Surrogate-model predictions

With surrogate r2SCAN+rVV10, we obtain for a NdOCl(001)/monoclinic Al₂O₃(100) junction a work of interfacial separation of 0.32 J/m^2.
With surrogate r2SCAN+rVV10, we obtain for a Mo₂N(001)/TiIr₃(100) junction a work of interfacial separation of 4.45 J/m^2.
With surrogate r2SCAN+rVV10, we obtain for a CuBSe₂(101)/BaSe(100) junction a work of interfacial separation of 0.83 J/m^2.
With surrogate r2SCAN+rVV10, we obtain for a WN(10-10)/NbAu₂(10-10) junction a work of interfacial separation of 3.63 J/m^2.
With surrogate r2SCAN+rVV10, we obtain for a RuSi(100)/MgO(100) junction a work of interfacial separation of 0.88 J/m^2.
Calculations on a Mo(111)/Ni₂Si(100) junction with surrogate r2SCAN+rVV10 yield a work of interfacial separation of 4.75 J/m^2.
With surrogate r2SCAN+rVV10, we obtain for an Ag(110)/CaMg₂Sb₂(0001) junction (remark: this method failed a lab check: work of separation) a work of interfacial separation of 1.46 J/m^2.
With surrogate r2SCAN+rVV10, we obtain for a PtIn₂(111)/Ga(001) junction a work of interfacial separation of 1.59 J/m^2.
Calculations on a Mo₃Ge(100)/MnF₂(100) junction with surrogate r2SCAN+rVV10 (remark: this method failed a lab check: work of separation) yield a work of interfacial separation of 1.35 J/m^2.
With surrogate r2SCAN+rVV10, we obtain for a NiGe(001)/Gd₃GaO₆(110) junction (remark: this method failed a lab check: work of separation) a work of interfacial separation of 1.17 J/m^2.
Calculations on a Pt₂Ge(10-10)/Nb(100) junction with surrogate r2SCAN+rVV10 yield a work of interfacial separation of 4.85 J/m^2.
Calculations on a SrZn₂As₂(10-11)/La₂O₂Te(102) junction with surrogate r2SCAN+rVV10 yield a work of interfacial separation of 0.59 J/m^2.
With surrogate r2SCAN+rVV10, we obtain for a Pd(110)/hexagonal CdS(10-10) junction (remark: this method failed a lab check: work of separation) a work of interfacial separation of 1.84 J/m^2.
Calculations on a RuSb₂(110)/Y₂SiO₅(20-1) junction with surrogate r2SCAN+rVV10 yield a work of interfacial separation of 0.66 J/m^2.
With surrogate r2SCAN+rVV10, we obtain for a Cu(111) coating on Si-terminated W5Si3-structured Mo₅Si₃(110) (remark: this method has passed no lab check, and failed one on pairs that react) a work of separation (WoS) of 3.12 J/m^2.
With surrogate r2SCAN+rVV10, we obtain for an InAs(110)/SrO(100) junction a work of interfacial separation of 0.5 J/m^2.